{"formula": "Ca₃Si₂", "sg": "R3̄", "case": "(101̄1)-oriented surface", "xc": "ML-r2SCAN", "surface energy [J/m²]": 0.74}
{"formula": "YSb3", "sg": "P63/mmc", "case": "(10-12) surface", "xc": "ML-r2SCAN+rVV10", "surface energy [J/m²]": 0.61}
{"formula": "Sc₃ZnAg₄", "sg": "R3̄m", "case": "(101̄4)-oriented surface", "xc": "ML-r2SCAN", "surface energy [J/m²]": 1.31}
{"formula": "TiMnGa₅Ir₅", "sg": "C2/m", "case": "(001)-oriented surface", "xc": "ML-r2SCAN", "surface energy [J/m²]": 1.45}
{"formula": "K₂TeSe₄", "sg": "C2/m", "case": "(001)-oriented surface", "xc": "ML-r2SCAN+rVV10", "surface energy [J/m²]": 0.27}
{"formula": "Nb2Pd3Cu", "sg": "P4/mmm", "case": "(312) surface", "xc": "ML-r2SCAN", "surface energy [J/m²]": 2.11}
{"formula": "TaGa", "sg": "Pm-3m", "case": "(110) surface", "xc": "ML-r2SCAN", "surface energy [J/m²]": 1.39}
{"formula": "Dy₂ReO₅", "sg": "P4/n", "case": "(001)-oriented surface", "xc": "ML-r2SCAN", "surface energy [J/m²]": 1.28}